Fr2 Np1 O4 (space group I4/mmm) by ML-r2SCANh (remark: without LO-TO splitting) => top zone-centre optical mode 597 cm⁻¹